Formula & Space group & Method & Predicted band gap [eV] \\
\hline
tetragonal BaSiP$_{2}$ & P4$_{1}$2$_{1}$2 & ML-HSE & 1.6 \\
tetragonal Ag$_{2}$MgSiS$_{4}$ & I-4 & ML-HSE & 3.1 \\
trigonal Pd$_{3}$RhSn$_{2}$ & P-3m1 & ML-HSE & 0.0 \\
orthorhombic K$_{3}$InTe$_{4}$ & Cmmm & ML-HSE & 1.1 \\
ThGaYb2 & C2 & ML-HSE & 0.0 \\
Zn2(SeO4)(TeO3) & P21 & ML-HSE & 5.2 \\
orthorhombic Ti$_{3}$O$_{4}$ & Ibam & ML-HSE & 0.2 \\
monoclinic Ac$_{3}$Zn$_{3}$SbAs$_{2}$O$_{3}$ & C2/m & ML-HSE & 0.9 \\